Formula	Space group	Method	Remark	Estimated E_gap [eV]
KCuSe2	P3m1	an ML model of an optimally tuned hybrid with spin-orbit coupling	-	1.11
La3Dy5O8I4Cl4	Cmm2	ML-DD-RSH-CAM with spin-orbit coupling	4f levels left out	5.25
Hf4Ta2O13	Ima2	ML-hybrid DFT (HSE06)	-	4.78
Li2EuSnSe2S2	P2_1	ML-hybrid DFT (HSE06)	-	1.61
BaAl2Ag4F13	R-3m	ML-hybrid DFT (HSE06)	-	0.00
BaSi2O5	Cmce	ML-GW (G₀W₀@r2SCAN)	-	7.33
Rb2ScInBr6	R-3	ML-hybrid DFT (HSE06)	-	3.12
TlSbP2S6	P2_1	ML-hybrid DFT (HSE06)	-	2.75
Pt2SnO6	P-31m	ML-hybrid DFT (HSE06)	-	2.40
Ca4Cd2P3F3	Pm	ML-hybrid DFT (HSE06)	-	2.04
NaSrZrSbO6	F-43m	ML-hybrid DFT (HSE06)	-	5.53
P5Rh5Se3S2	Pm	ML-hybrid DFT (HSE06)	-	1.08
CaMgSb	I4/mmm	ML-HSE06+D3	-	0.11
RbBOF3	P-1	ML-hybrid DFT (HSE06)	-	6.75
RuGe17S36	Amm2	ML-HSE06+D3	-	1.88
Ca7Ti6Nb2O24	R32	ML-hybrid DFT (HSE06)	-	3.89
CeTi6Pb16TcO48	P3	ML-hybrid DFT (HSE06)	-	1.21
CaMg3Cd12Te16	I-4m2	ML-HSEsol	-	1.89
Ca5Cd4BrN2F11	Ibam	ML-hybrid DFT (HSE06)	-	2.57
RaHgTe2	I4/mcm	an ML model of an optimally tuned hybrid with spin-orbit coupling	-	1.49
GeSe	Pnma	ML-hybrid DFT (HSE06)	-	1.32
Al2CaNiO6	R3	ML-hybrid DFT (HSE06)	-	2.98
Sr3Si8GeC7	R3	ML-hybrid DFT (HSE06)	-	1.18
GeC	P3m1	ML-DD-r2SCANH	-	2.85